Surrogate-model predictions for real and hypothetical materials (not calculations).

ML-r²SCAN+rVV10 with HSE06 band edges run on fluorite-type PtIn₂ (111) on a rhombohedral Sb₂Te₃ (0001) substrate (remark: this method failed a lab check) finished: n-type Schottky barrier = -0.3 eV
ML-HSE06 hybrid DFT run on Ba₃AgTi₄O₁₂ (space group Pm) finished: predicted bandgap energy = 1.5 eV
ML-HSEsol run on Rb₂AsF₆ (space group P4/mmm) finished: predicted bandgap energy = 2.5 eV
ML-r²SCAN+rVV10 with HSE06 band edges run on cubic CoSi (100) on a tetragonal Ca₂ZnN₂ (001) substrate (remark: this method failed a lab check) finished: n-type Schottky barrier = 0.8 eV
ML-r2SCAN meta-GGA run on Be₂Si₂Sb₃P (space group C2) finished: r2SCAN-BTE orientationally averaged lattice thermal conductivity at 300 K in the isotopically pure limit = 57 W/(m·K)
ML-r2SCAN meta-GGA run on crystalline MoTiN2 on amorphous HfO2 (remark: a learned potential made the glass; this method failed a lab check) finished: EWF = 3.8 eV
ML-r2SCAN meta-GGA run on Fe₂ScSbO₇ (space group Imma) finished: modulus of rigidity = 100 GPa
ML-r2SCAN meta-GGA run on ZrO₂–CuAg interface (remark: a learned potential made the glass; this method failed a lab check) finished: EWF = 4.0 eV
ML-r²SCAN with HSE06 band edges run on Li2In2SeS3 (space group C2), In on Li's site (remark: further charges may be stable) finished: (+/0) level relative to the valence band maximum = 2.4 eV
ML-r²SCAN+U run on ScSbO(PO4) (space group Cc) (remark: without LO-TO splitting) finished: maximum zone-center phonon frequency (no LO-TO splitting) = 1106 1/cm
ML-r²SCAN with HSE06 band edges run on La₃Se₄/Ge (110) stack (remark: this method failed a lab check) finished: n-type Schottky barrier = 0.5 eV
ML-r²SCAN+rVV10, from the Fermi surface run on Zr₂PbC (space group P6₃/mmc) finished: mean plasma frequency = 5.0 eV
ML-r2SCAN meta-GGA run on Zr₂TaTiZn₈ (space group Cmmm) finished: ΔHf = -0.2 eV per atom
ML-r²SCAN+rVV10 with HSE06 band edges run on hexagonal NiAs (101̄0) on an orthorhombic perovskite BaTiO₃ (010) substrate (remark: this method failed a lab check) finished: n-type Schottky barrier = 0.3 eV
ML-r²SCAN+rVV10 run on α-Ga (111)/hexagonal MoTe₂ (0001) (remark: this method failed a lab check) finished: work of separation (WoS) = 0.5 J/m2
an ML model of the study of a defect (r²SCAN, against HSE06's band edges, with one trapped carrier's self-interaction removed) run on GeO₂ (space group P6₃/m), In-for-Ge substitution (remark: further charges may be stable) finished: defect formation energy at mid-gap under the most favorable growth conditions = 2.3 eV